Approximate values: calculated results with some random noise added.

The approximate r2SCAN+rVV10 with HSE06 band edges VBO (bottom layer − the top layer) for GaTe on Mo0.75W0.25S2 (remark: this method failed a lab check: barrier for holes) is about -0.6 eV.
In the approximate HSE06 with spin–orbit coupling description of In0.8125Ga0.1875Sb/In0.625Ga0.375Sb on InSb(001) (remark: a layer has next to no gap), the CBO (second layer − the first layer) is about -0.05 eV.
We consider HfPt3 on ZnS(001) (remark: this method failed its lab check), for which the approximate r2SCAN with HSE06 band edges electron Schottky barrier is about 1.0 eV.
In the approximate HSE06 hybrid DFT description of Al$_{0.25}$Ga$_{0.75}$N on (0001) GaN with As substitution for N at the interface (2.85×10¹⁴ per cm²), the impurity segregation energy (interface minus bulk Al$_{0.25}$Ga$_{0.75}$N) is -0.29 eV.
The entry for ErS on top of 6H-SiC(0001) (remark: this method failed its lab check; 4f levels left out) records the approximate r2SCAN with HSE06 band edges hole Schottky barrier as about 1.7 eV.
Evaluating the CBO (second layer − the first layer) for Cd$_{0.5}$Mg$_{0.5}$S$_{0.6875}$Te$_{0.3125}$/MgSTe (Te fraction 0.375) grown on CdS$_{0.125}$Se$_{0.875}$(001) with approximate HSE06 with spin–orbit coupling gives about 0.93 eV.
For ErGa$_2$ on top of ZnO(0001) (remark: this method failed its lab check; 4f levels left out), approximate r2SCAN with HSE06 band edges gives the electron Schottky barrier as -0.51 eV.
If you need the CBO (second layer − the first layer) for In0.625Al0.375As/In0.375Al0.625As0.6875Sb0.3125 on InP(001), approximate HSE06 with spin–orbit coupling gives 0.6 eV.
Next is the Ga–H complex (Ga$_{Si}$–H$_{i}$) in alpha-quartz silicon dioxide, where approximate HSE06 hybrid DFT puts the pairing energy (neutral pair from neutral constituents, positive means attraction) at 6.6 eV.
For the CBO (top layer − the bottom layer) for SnS2 on BiTeI, the approximate r2SCAN+rVV10 with HSE06 band edges value is about 0.06 eV.
For reference, the approximate HSE06 hybrid DFT pairing energy (In$_{Zn}^{1+}$ + N$_{O}^{0}$ → (In$_{Zn}$–N$_{O}$)$^{1+}$, positive means attraction) for the In–N complex (In$_{Zn}$–N$_{O}$) in ZnO (zinc(II) oxide) is about 0.14 eV.
